Estimates for ideal, clean interfaces

According to ML-estimated r²SCAN+rVV10, AuZn (100) (Pm3̄m)/Ti₃InN (100) (Pm3̄m) has a work per unit area to separate the interface into two free surfaces of 2.74 J m-2.